## Nd4AsTe3 (space group Cmmm), (111) surface
an ML model of the study of adsorption in HSE06+D4 (starting from r2SCAN's structures) results
adsorption energy of H by HSE06+D4: -0.14 eV

## ZrCuGe2 (space group P4/nmm), (101) surface
ML-RPBE results
adsorption energy of H by RPBE: -0.33 eV

## V₃W₅Cu₂ (100) (space group Pbcm)
an ML model of the study of adsorption in HSE06 (starting from r2SCAN's structures) results
adsorption energy of N by HSE06: -2.26 eV

## FeCo₂Ni₂ (115) (space group P4̄m2)
ML-DFT (r2SCAN) results
adsorption energy of CH3 by r2SCAN: 0.44 eV